Estimates for ideal, clean interfaces

compound  functional  remark  work of separation [J/m²]
P42/mnm MoO2(100) on Fm-3m DyH2(111)  ML-estimated r²SCAN+rVV10  -  2.61
MgCu<sub>2</sub>(110)/Nb<sub>2</sub>O<sub>5</sub>(111)  ML-estimated r²SCAN+rVV10  this method failed a lab check: work of separation  1.74
LuMg(110)/Zr<sub>2</sub>Ni(101)  ML-estimated r²SCAN+rVV10  -  2.7
Ce(001)/MgTiO<sub>3</sub>(0001) interface  ML-estimated r²SCAN+rVV10  this method failed a lab check: a work of adhesion's change between two substrates  1.63
NbRu(111)/TlF(100)  ML-estimated r²SCAN+rVV10  this method failed a lab check: work of separation  1.15
P63/mmc ScAl3C3(0001) on R3m GeTe(11-20)  ML-estimated r²SCAN+rVV10  -  1.76
hexagonal Co(0001)/HfW<sub>2</sub>(111)  ML-estimated r²SCAN+rVV10  -  4.93
Im-3m Mo(100) on I-42d ZnSiAs2(110)  ML-estimated r²SCAN+rVV10  this method failed a lab check: work of separation  3.26